C10H8AgN2O10V4 in P-1 was studied in ML-r2SCAN+rVV10, where its bulk modulus under hydrostatic loading equals 27 GPa.
Ba2 C1 Si2 W2 in P6mm was studied in ML-r²SCAN, where its bulk modulus under hydrostatic loading equals 71 GPa.
SrSc2Se4 in Fddd was studied in ML-r²SCAN, where its bulk modulus under hydrostatic loading equals 50 GPa.
Mg17 Ra2 in R-3m was studied in ML-r²SCAN, where its bulk modulus under hydrostatic loading equals 31 GPa.
Within ML-r²SCAN, Sb3 Y2 Zr2 in C2/m is found to have a bulk modulus under hydrostatic loading of 78 GPa.
Within ML-r²SCAN, Ba12 In1 Pd6 in Im-3 is found to have a bulk modulus under hydrostatic loading of 19 GPa.
Within ML-r²SCAN, Fe2B4O8(O2) in Pnnm is found to have a bulk modulus under hydrostatic loading of 59 GPa.
Rb1 Se2 Y1 in R-3m was studied in ML-r2SCAN+rVV10, where its bulk modulus under hydrostatic loading equals 42 GPa.
Within ML-r²SCAN, TiCoBe9Si2 in I4/mcm is found to have a bulk modulus under hydrostatic loading of 142 GPa.
Fe1 Ge3 H4 O5 in Pc was studied in ML-r2SCAN+U+rVV10, where its bulk modulus under hydrostatic loading equals 20 GPa.
Ca1 N2 Sr2 in I4/mmm was studied in ML-r²SCAN, where its bulk modulus under hydrostatic loading equals 56 GPa.
Within ML-r²SCAN, Pd1 Rh1 Sn3 V1 Zr10 in Pmmm is found to have a bulk modulus under hydrostatic loading of 115 GPa.
Within ML-r²SCAN, Au4 Mg2 Rh3 in Fmmm is found to have a bulk modulus under hydrostatic loading of 150 GPa.
Ir2 Mn1 Pd1 in P4/mmm was studied in ML-r²SCAN, where its bulk modulus under hydrostatic loading equals 243 GPa.
Hf1 Ni1 O3 in R3c was studied in ML-r2SCAN+U, where its bulk modulus under hydrostatic loading equals 193 GPa.
Within ML-r²SCAN, Cr1 Pd1 Te4 in P2/m is found to have a bulk modulus under hydrostatic loading of 40 GPa.
B2 Be1 Nb2 in P4/mbm was studied in ML-r²SCAN, where its bulk modulus under hydrostatic loading equals 247 GPa.
YAlSe3 in Pm was studied in ML-r²SCAN, where its bulk modulus under hydrostatic loading equals 29 GPa.
Within ML-r²SCAN, Mo1 Nb12 O33 in P1 is found to have a bulk modulus under hydrostatic loading of 168 GPa.
Within ML-r²SCAN, Ta1 Ti4 Zn5 in P4/mmm is found to have a bulk modulus under hydrostatic loading of 128 GPa.
Within ML-r²SCAN, Ca1 Pt1 Sn3 in I4mm is found to have a bulk modulus under hydrostatic loading of 69 GPa.
Within ML-r²SCAN, Ag2 Cr2 O11 Se2 in C2/c is found to have a bulk modulus under hydrostatic loading of 42 GPa.
Within ML-r²SCAN, B1 Co4 Fe1 La1 Pd1 Rh2 in Pmm2 is found to have a bulk modulus under hydrostatic loading of 160 GPa.
VF3 in Im-3 was studied in ML-r²SCAN, where its bulk modulus under hydrostatic loading equals 33 GPa.